Machine-learning estimates, not calculations

[ML-predicted r2SCAN+rVV10] P63/mmc Re(0001) on P-3m1 MgCl2(0001) (remark: this method failed a lab check: work of separation): work of separation = 0.2 J/m²
[ML-predicted r2SCAN+rVV10] monoclinic Hf2Te(001)/cubic Cu3Au(100): work of separation = 1.9 J/m²
[ML-predicted r2SCAN+rVV10] tetragonal NbP(001)/cubic Th(100): work of separation = 3.3 J/m²
[ML-predicted r2SCAN+rVV10] tetragonal FeNi(100)/hexagonal BN(0001) (remark: this method failed a lab check: work of separation): work of separation = 0.4 J/m²
[ML-predicted r2SCAN+rVV10] Re(0001) coating on SrO-terminated SrTiO3(001) (remark: this method failed a lab check: a work of adhesion's change between two substrates): work of separation = 0.8 J/m²
[ML-predicted r2SCAN+rVV10] cubic Ir(111)/rhombohedral ZnPdF6(01-12) (remark: this method failed a lab check: work of separation): work of separation = 1.3 J/m²
[ML-predicted r2SCAN+rVV10] orthorhombic Hf3AlN(010)/tetragonal NbRu(101): work of separation = 4.6 J/m²
[ML-predicted r2SCAN+rVV10] Im-3m K(100) on Fm-3m Rh2P(110): work of separation = 1.3 J/m²